Estimates, from a fitted model

For each compound: ML-estimated formation enthalpy [eV/atom]; ML-estimated mean atomic volume [Å³/atom]
AlCaGeIO4 -2.6 15.90
LaO -3.1 17.13
PbS2 -0.36 23.6
Cs3MoN3 -0.47 25.8
PdPb -0.36 20.9
DyPbSeBr3 -1.6 30.6
KYbO2 -3.0 15.27
HfSeO4 -2.4 14.50